ML estimates for possibly hypothetical materials:

Calculations on SrAgCaF6 in P2_1/c, monoclinic with ML-r2SCAN+U yield an electron density of states mass of 17 m_e.